AgAuCaS4Sn [C2]
functional: ML-DFT (r2SCAN)
formation energy: -0.78 eV/atom